Machine-learning estimates, not calculations

ML-HSE06 hybrid DFT run on wurtzite GaN (space group P63mc), Cu on Ga's site next to Mn on Ga's site (remark: shallow levels aren't counted) finished: (+1/0) level relative to the valence band maximum = 0.66 eV
surrogate HSE06 hybrid DFT run on InP, pair made of substitutional boron on the indium site and the phosphorus self-interstitial finished: binding energy for neutral defects (> 0 is attractive) = 0.96 eV
ML-predicted HSE06 hybrid DFT run on rhombohedral LiTaO3, migration of the sulfur interstitial, +2 charge state finished: migration barrier = 1.35 eV
surrogate HSE06 hybrid DFT run on zinc-blende GaSb (space group F-43m), Si on Sb's site next to interstitial Li finished: binding energy for Fermi energy at mid-gap (> 0 is attractive) = 0.26 eV
ML-estimated HSE06 hybrid DFT run on baddeleyite (ZrO2), pair made of the iron interstitial and the hydrogen interstitial finished: binding energy for Fe_i^{+1} + H_i^{+1} ⇌ (Fe_i-H_i)^{+2} (> 0 is attractive) = -0.1 eV
surrogate HSE06 hybrid DFT run on zinc-blende GaAs (space group F-43m), O on As's site next to interstitial Cl (remark: shallow levels aren't counted) finished: (+2/0) level relative to the valence band maximum = 0.18 eV
ML-predicted HSE06 hybrid DFT run on CdTe, migration of the Br_Te–V_Te pair, +3 charge state finished: migration barrier = 1.1 eV
ML-HSE06 hybrid DFT run on bixbyite Y2O3, pair made of substitutional niobium on the yttrium site and the hydrogen interstitial (remark: shallow levels aren't counted) finished: (0/-1) level relative to the valence band maximum = 4.68 eV